ML-r²SCAN predicts that Ca2Rh2Cu4Bi5 [I4/mmm] has a bulk modulus B_0 of 72 GPa. ML-r²SCAN predicts that a neutral Ba vacancy in Ba6RhPd2 [Pnnm] (Ba-rich) has an E_form of 1.67 eV. ML-HSE06 gives a Li interstitial (Li_i) in B1 cadmium monoxide (remark: further charges may be stable) a transition level ε(0/+) measured from the VBM of 0.82 eV. ML-PBEsol predicts that trigonal CaGdO8Sc4 [P3m1, no. 156] has an estimated band gap of 0.00 eV. ML-r²SCAN predicts that monoclinic F19O3Rb4Sc3Te3 [P21, no. 4] has an effective mass of electrons of 7.4 mₑ. ML-r²SCAN gives the PtIn2–3C-SiC(110) interface an interfacial energy σ of 2.25 J m-2. ML-r²SCAN gives the (111) surface plane of cubic Ba2O6SnTi [Fm-3m, no. 225] a specific surface energy of 1.55 J m-2. ML-r2SCAN+rVV10 with HSE06 band edges predicts that rhombohedral B(01-12) with a cubic C(100) overlayer has a valence-band edge of C above that of B of -0.61 eV.